Crystal	Space group	Case	Theory	Median speed (heat carriers) [km/s]
SrMg2O3	Cmc21	at 300 K	ML-r²SCAN	3.31
orthorhombic Ba2InBi4IO9	F222	at 300 K	ML-r²SCAN	1.62
orthorhombic Mg2Ni3H10O10	Immm	at 300 K	ML-r2SCAN+U	3.62
rhombohedral Sc4Ti3TcO12	R-3	at 300 K	ML-r2SCAN+U	4.01
orthorhombic Sr3Co(CN)3	Imma	at 300 K	ML-r²SCAN	2.57
triclinic AgGaV2O7	P-1	at 300 K	ML-r2SCAN+U	2.07
MgPdPt2O6	Cmmm	at 300 K	ML-r²SCAN	3.32
trigonal PbTlCoF6	P-31c	at 300 K	ML-r2SCAN+U	1.28
monoclinic LaCuSnS3	P2_1/m	at 300 K	ML-r²SCAN	1.90
Sn4GeSe3S7	C2221	at 300 K	ML-r2SCAN+rVV10	1.70
CaH2	P42/mnm	at 300 K	ML-r²SCAN	3.64
rhombohedral Mg6OsO12	R-3	at 300 K	ML-r²SCAN	3.80
tetragonal Cs2PdSe16	P-4b2	at 300 K	ML-r2SCAN+rVV10	1.134
tetragonal Tl4Nb2S11	I4/mmm	at 300 K	ML-r2SCAN+rVV10	1.26
monoclinic MgTe(AsO4)2	C2/m	at 300 K	ML-r²SCAN	2.85
orthorhombic NdZr2F11	Ibam	at 300 K	ML-r²SCAN	2.31